Learned estimates of DFT results for real and hypothetical materials (not simulated directly).

formula, symmetry, theory, result
BaNiIr2, "R3m, rhombohedral", ML-DFT-r2SCAN, plasma energy ħω_p 3.5 eV
BaAg4Zn4, "I4/m, tetragonal", ML-DFT-r2SCAN, plasma energy ħω_p 4.8 eV
SrCu4Y4, I4/m, ML-DFT-r2SCAN, plasma energy ħω_p 2.7 eV
La2ScRh3Sn4, "P-4m2, tetragonal", ML-DFT-r2SCAN, plasma energy ħω_p 3.5 eV
Y3Sc3Cu8Ir6, "F-43m, cubic", ML-DFT-r2SCAN, plasma energy ħω_p 2.4 eV
Ag2HgIn, "Pmmn, orthorhombic", ML-DFT-r2SCAN, r2SCAN plasma frequency 7.3 eV
Zr2SiBi2, "R-3m, rhombohedral", ML-r2SCAN+rVV10, plasma energy ħω_p 3.9 eV
Ca2Mg3Pt2Ga, "Cm, monoclinic", ML-DFT-r2SCAN, plasma energy ħω_p 4.1 eV
Cu2ZnNiO5, C2/m, ML-r2SCAN+U, plasma energy ħω_p 1.2 eV
BaPdSnCo, "Cmcm, orthorhombic", ML-r2SCAN+rVV10, plasma energy ħω_p 2.4 eV
PtBi2 (platinum dibismuthide), "P-3m1, trigonal", ML-r2SCAN+rVV10, plasma energy ħω_p 5.2 eV
BaLi2AsSe4, I222, ML-r2SCAN+rVV10, plasma energy ħω_p 1.5 eV
CaZn2In, Pmma, ML-DFT-r2SCAN, plasma energy ħω_p 5.4 eV
Hf3Te4, P63/m, "ML-r2SCAN, from the Fermi surface", ⟨ħω_p⟩ 1.8 eV
Sm5Ga3, "I4/mcm, tetragonal", ML-DFT-r2SCAN, plasma energy ħω_p 1.9 eV
Mg4MnPd15, "P4/mmm, tetragonal", ML-DFT-r2SCAN, plasma energy ħω_p 4.6 eV